orthorhombic CsRbScTeSe (Ibam) by ML-r²SCAN+rVV10 → E_f -1.4 eV per atom
hexagonal CaPd₃Sn₂ (P6/mmm) by ML-DFT-r2SCAN → E_f -0.6 eV per atom
monoclinic Y₃Ga₄Ge₂ (C2/m) by ML-DFT-r2SCAN → E_f -0.8 eV per atom
Ti18V3AgB2Sb24 (R3m) by ML-DFT-r2SCAN → E_f -0.5 eV per atom